Surrogate-model predictions

Compound & Method & Remark & Result \\
\hline
Cmcm ZrSi(010) on Fm-3m Fe3Al(100) & ML-r²SCAN+rVV10 & - & separation work 3.59 J/m² \\
Pm-3m YMg(111) on Fm-3m Th(100) & ML-r²SCAN+rVV10 & - & separation work 1.81 J/m² \\
CdZnTe$_2$(100) [P$\bar{4}$m2] [zincblende (110)] deposited on Th$_3$P$_4$(110) [I$\bar{4}$3d] & ML-r²SCAN+rVV10 & - & separation work 0.9 J/m² \\
Im-3m V(100) on P42/mnm MgSb2O6(100) & ML-r²SCAN+rVV10 & this method failed a lab check: work of separation & separation work 4.24 J/m² \\
WTe$_2$(001) [Pmn2$_1$] deposited on Cd(10$\bar{1}$0) [P6$_3$/mmc] & ML-r²SCAN+rVV10 & - & separation work 0.5 J/m² \\
V$_3$B$_4$(112) [Immm] deposited on Al(110) [Fm$\bar{3}$m] & ML-r²SCAN+rVV10 & - & separation work 2.55 J/m² \\
P6/mmm YB2(10-11) on Pm-3n Mo3Ge(100) & ML-r²SCAN+rVV10 & - & separation work 3.69 J/m² \\
Ir(111) [Fm$\bar{3}$m] deposited on Ti$_5$Al$_2$C$_3$(0001) [R$\bar{3}$m] & ML-r²SCAN+rVV10 & - & separation work 6.22 J/m² \\
Fm-3m Co(100) on P4/mmm PdHg(110) & ML-r²SCAN+rVV10 & - & separation work 2.77 J/m² \\
Be(0001)/SrO(001) (rock salt structure) stack & ML-r²SCAN+rVV10 & this method failed a lab check: a work of adhesion's change between two substrates & ideal work of separation (W$_{sep}$) 0.75 J/m² \\
WC(10$\bar{1}$0) [P$\bar{6}$m2] deposited on CsAu(100) [Pm$\bar{3}$m] & ML-r²SCAN+rVV10 & this method failed a lab check: work of separation & separation work 1.27 J/m² \\
Pnma Co2Si(001) on Fm-3m CdF2(111) & ML-r²SCAN+rVV10 & this method failed a lab check: work of separation & separation work 0.83 J/m² \\
PdCoO$_2$(0001) [R$\bar{3}$m] deposited on WC(10$\bar{1}$0) [P$\bar{6}$m2] & ML-r²SCAN+rVV10 & - & separation work 5.11 J/m² \\
Co(111) [Fm$\bar{3}$m] deposited on MgAl$_2$C$_2$(10$\bar{1}$1) [P$\bar{3}$m1] & ML-r²SCAN+rVV10 & this method failed a lab check: work of separation & separation work 1.64 J/m² \\
Mo$_3$Ge(100) [Pm$\bar{3}$n] deposited on Ca$_4$P$_2$O(001) [I4/mmm] & ML-r²SCAN+rVV10 & this method failed a lab check: work of separation & separation work 1.84 J/m² \\
Zr$_2$Se(100) [Pnnm] deposited on RuAl(110) [Pm$\bar{3}$m] & ML-r²SCAN+rVV10 & - & separation work 2.56 J/m² \\